Within ML-r²SCAN with HSE06 band edges, the interface between TaB2 and O-terminated diamond(110) (remark: this method failed a lab check) is found to have a Schottky barrier height for electrons of 3.6 eV. tetragonal MgGaAlGeAs4 (I-4) was studied in ML-r²SCAN+rVV10, where its bulk elastic modulus equals 68 GPa. the CoAl(110)/BaF2(111) interface was studied in ML-r²SCAN+rVV10 with HSE06 band edges, where its Schottky barrier height for electrons equals 3.0 eV. V2AlC on ZnO(10-10) was studied in ML-r²SCAN with HSE06 band edges (remark: this method failed a lab check), where its Schottky barrier height for electrons equals -0.2 eV. Antisite Hf on the Sr sublattice in orthorhombic Sr3HfF10 (Cmcm) (in the growth that favours it most) was studied in ML-r²SCAN with HSE06 band edges (remark: further charges may be stable), where its formation energy ΔE_f with the Fermi level at the center of the bandgap equals -2.5 eV. the Ga(010)/C-terminated MoC(0001) interface was studied in ML-r²SCAN+rVV10 (remark: this method failed a lab check), where its reversible work per unit area to separate the interface into two free surfaces equals 3.9 J/m^2. Be2Al2In3Fe2Ge2 (I4mm) was studied in ML-PBEsol, where its room-temperature resistivity equals 44 uOhm cm. Within ML-r2SCAN, trigonal Lu2O2Se (P-3m1) is found to have an electron effective mass of 0.6 mₑ.